Output of a DFT surrogate for materials that may not exist (not calculations)

Zr2Ga on GaN(0001) by ML-r²SCAN with HSE06 band edges (remark: this method failed a lab check) => n-type SBH 0.58 eV
In0.125Ga0.875Sb/In0.375Al0.625Sb on GaSb(110) by ML-HSE06 with spin–orbit coupling (remark: this method failed a lab check) => valence-band offset (first layer minus the second layer) 0.16 eV
Ti4Ta4Nb3 [C2/m] by ML-DFT (r2SCAN) => estimated bandgap energy 0.00 eV
barium thioaluminate [Cc] by ML-DFT (r2SCAN) => effective mass of holes 2.55 m0
1L GeSe contacted by graphite by ML-r²SCAN+rVV10 => rigid work of separation 0.37 J m⁻²
tetragonal AlInAs2(100) [zincblende (110)]/hexagonal BeO(10-10) interface, lattice match 2 by ML-r²SCAN+rVV10 (remark: this method failed a lab check) => work of interfacial separation 0.57 J m⁻²
VNi3Pt12 [P4/mmm] by ML-DFT (r2SCAN) => estimated bandgap energy 0.00 eV
Bi2CoSO7 [P1] by ML-DFT (r2SCAN) => effective mass of holes 5.5 m0
NbAcO4 [I4_1/amd] by ML-DFT (r2SCAN) => static relative permittivity 10.6
ordered Al3GeTe4.5S1.5 [Pcca] by ML-HSE06, on the structure from LAK => HSE06 electronic dielectric constant 6.86
Y3TaO7 [P-1], Ta and Y on each other's sites, charge: 0 by ML-DFT (r2SCAN) => antisite pair formation energy (nearby sites) 1.38 eV
Ru2InSb [Fm-3m], (331) surface by ML-DFT (r2SCAN) => γ_surf 1.22 J m⁻²
CuBi2Ge [R3m] by ML-r²SCAN+rVV10 => G 16.0 GPa
In0.4375Ga0.5625As/In0.4375Al0.5625As0.75Sb0.25 on InAs(001) by ML-HSE06 with spin–orbit coupling (remark: this method failed a lab check) => valence-band offset (first layer minus the second layer) 0.15 eV
HfS2 homobilayer by ML-r²SCAN+rVV10 (remark: this method failed a lab check) => interlayer separation energy 0.273 J m⁻²
Cs2LiCr(CN)6 [Fm-3m] by ML-DFT (r2SCAN) => effective mass of holes 5.4 m0
junction between InP and Al0.1875In0.8125As, strained to InAs (110) by ML-HSE06 with spin–orbit coupling (remark: this method failed a lab check) => conduction-band offset (second layer minus the first layer) -0.10 eV
Al2Fe4WTi [R3m], (0001) surface by ML-DFT (r2SCAN) => γ_surf 2.59 J m⁻²
MgTi2O10P2 [P2_1/c], Al replacing Ti by ML-r²SCAN with HSE06 band edges (remark: further charges may be stable) => ε(1-/0) − Ev 1.87 eV
RuZr5Ca24O36 [P-3], (21-30) surface by ML-DFT (r2SCAN) => γ_surf 1.09 J m⁻²
ZrTi7In2N10 [P2/m], (001) surface by ML-RPBE => Ead of H using RPBE 0.10 eV
GaSrBaSbO6 [P4_2/m] by ML-r²SCAN, averaged at 300 K, over all directions => average hole effective mass 1.99 m0
NiGdGe3 [Cmmm] by ML-DFT-PBEsol => compression modulus 110 GPa
CuRh2Sr [R-3m] by ML-DFT (r2SCAN) => Drude plasma frequency 2.99 eV